| Formula | Symmetry | System | Theory | Vacuum work function [eV] |
|---|---|---|---|---|
| (105) Fe2YSiB surface | I4mm | - | ML-r²SCAN | 3.66 |
| (151) AgGa2Co3 surface | Cmmm | - | ML-r²SCAN | 4.53 |
| (10-14) Ir3MgSi7 surface | R-3c | - | ML-r²SCAN | 4.51 |
| (110) Dy3GdSb3P surface | Fm-3m | - | ML-r²SCAN | 3.99 |
| N3Mn | Pm-3n | (110) surface | ML-r²SCAN | 4.45 |
| HfTh2N | P4/nmm | (100) surface | ML-r²SCAN | 3.06 |
| (103) Ga6Ag5 surface | Immm | - | ML-RPBE | 4.09 |
| (01-12) Sn2Au4MgCa surface | R-3m | - | ML-r²SCAN | 4.04 |
| (110) Zn4Pd2Ca surface | P42/mnm | - | ML-r²SCAN | 3.85 |
| PdB2 | Pmmn | (001) surface | ML-r²SCAN | 4.40 |
| (10-1) W2Sm2C3 surface | C2/m | - | ML-r²SCAN | 3.51 |
| (10-12) Zn3Pd2Sr surface | P6/mmm | - | ML-r²SCAN | 3.44 |
| (130) GaNb3N surface | Cmcm | - | ML-r²SCAN | 4.19 |
| MgZr10Be2Al6 | P212121 | (102) surface | ML-r²SCAN | 3.76 |
| (116) Al3Cu4Sc surface | I4/mmm | - | ML-DFT-LDA | 4.38 |
| (10-11) TiSi2 surface | P6222 | - | ML-GGA-PBEsol | 4.65 |